Neural-network predictions for materials that may not exist (not calculations)

| formula | symmetry | method | shear elastic modulus [GPa] |
|---|---|---|---|
| LaAs2 | Cc | ML-r2SCAN+rVV10 | 38 |